Surrogate-model predictions for materials that may not exist (not simulated directly)

When MgIr2 on O-terminated diamond(001) is calculated with ML-r2SCAN with HSE06 band edges (remark: this method failed a lab check), the φ_Bn is 3.54 eV.
We ran ML-HSE06 on the V(O) defect in Bi14O36W5 [C2, No. 5] (remark: further charges may be stable) and found that its trap level E_t − E_v (0/+) is 3.16 eV.
When the Zr2Cu/AlGaN2 (0001) contact is calculated with ML-r²SCAN, the energy per unit interface area is -0.76 J/m^2.
We ran an ML model of a learned potential on amorphous Si58Ti42 oxide and found that its mass density is 2.77 g/cm^3.
We ran ML-r²SCAN on Ge2Ni4Y [P4_2/mnm, No. 136] and found that its bulk resistivity at room temperature is 31.7 uOhm cm.
We ran ML-r²SCAN on Ge6MnReSr2 [Cmmm, No. 65] and found that its intraband plasma frequency is 2.42 eV.
When Nd incorporated on the Nb sublattice in LuNbO4 [C2/c] (at the allowed chemical potentials that minimize its formation energy) is calculated with ML-r2SCAN with HSE06 band edges (remark: further charges may be stable), the formation energy with the Fermi level at midgap is 0.98 eV.
We ran ML-r2SCAN+rVV10 on AgAlCdTe3 [C222_1, No. 20] (temperature: 300 K) and found that its phonon thermal conductivity of the isotopically pure crystal is 1.47 W/(m K).
We ran ML-r²SCAN on a-WPbSiOx (W:Pb:Si = 48:28:24) (remark: a learned potential made the glass) and found that its low-frequency dielectric constant is 11.6.
We ran ML-r²SCAN on the (111) surface of Ti2MoIr [Fm-3m] and found that its γ_surf is 2.92 J/m^2.
When HfN (110) with an Al (001) overlayer is calculated with ML-r2SCAN+rVV10 (remark: this method failed a lab check), the work of separation is 2.89 J/m^2.
When CaCdO4Zn2 [P-1, No. 2] (temperature: 300) is calculated with ML-r²SCAN, the directionally averaged lattice thermal conductivity κ_l at 300 K for a monoisotopic composition (Peierls–Boltzmann equation, r2SCAN) is 7.4 W/(m K).
We ran ML-r2SCAN+rVV10 with HSE06 band edges on an AlSb (110)/SrAu2O4 (112) heterostructure and found that its valence band offset ΔE_v (positive if lower in SrAu2O4) is 1.69 eV.
We ran ML-r2SCAN with HSE06 band edges on the Ta/ZnO (000-1) contact (remark: this method failed a lab check) and found that its φ_Bn is 0.03 eV.
When the Te_Zn–Zn_Te double antisite in ordered ZnTe0.25S0.75 [R3m, No. 160] (charge: 0) is calculated with ML-r2SCAN+rVV10, the energy required to interchange two atoms on nearby lattice sites is 4.55 eV.
We ran ML-r2SCAN+rVV10 on amorphous Bi–Ga–Ge alloy (57 at.% Bi, 15 at.% Ga and 28 at.% Ge) (remark: a learned potential made the glass) and found that its mass density is 7.21 g/cm^3.
When the AsCoTi(210) surface [Pnma, No. 62] is calculated with ML-RPBE, the RPBE adsorption energy of H is -0.78 eV.
We ran ML-r2SCAN with HSE06's shift on a-Ge–Si–O (20 at.% Ge, 21 at.% Si and 59 at.% O) (remark: a learned potential made the glass; this method failed a lab check) and found that its predicted Tauc gap is 5.01 eV.
When CaBi2Se4 [Pnma] is calculated with ML-r2SCAN+rVV10, the B_0 is 44.3 GPa.
When the Cr(Sn) defect in CdPSbSn [Cc, No. 9] is calculated with ML-HSE06 (remark: further charges may be stable), the trap level E_t − E_v (-/0) is 0.24 eV.
We ran ML-r²SCAN on Al2MgN2 [P6_3/mmc, No. 194] and found that its B_0 is 154 GPa.
We ran an ML model of the study of adsorption in HSE06 (starting from r2SCAN+rVV10's structures) on the (113) surface of ReIr2 [P4/mmm] and found that its HSE06 adsorption energy of CO is -2.24 eV.
When a dilute Ga solute in Sb [R-3m] is calculated with ML-r2SCAN+rVV10, the enthalpy of dissolution of the solute from its elemental form is 0.24 eV.
We ran ML-r2SCAN+U on AlCuF6Mn [Cm, No. 8] and found that its predicted energy gap is 1.44 eV.